These calculated values have been blurred a little, so none is exact

According to approximate HSE06, La on the Hf site paired with S at an O site in monoclinic HfO2 (remark: a level of La_Hf–S_O may be missing) has a E_B (neutral) of 1.34 eV.
At the approximate HSE06 level, a complex of a single Hf atom replacing Si and interstitial K at nearest-neighbour separation in alpha-quartz SiO2 (P3221) (remark: the host may rearrange around Hf_Si–K_i(-1)) shows a +1/-1 thermodynamic level (from VBM) of 6.32 eV.
According to approximate HSE06, the Ta_Hf-H_i complex in HfZrO4 (Pc) (an ordered alloy) (remark: some electrons of Ta_Hf–H_i(-6) may be the host's own; Ta_Hf–H_i(-6) may not be converged; the host may rearrange around Ta_Hf–H_i(-6); Ta_Hf(-5) may not be converged) has a reaction energy gain for Ta_Hf(-5) + H_i(-1) → Ta_Hf–H_i(-6) of 0.01 eV.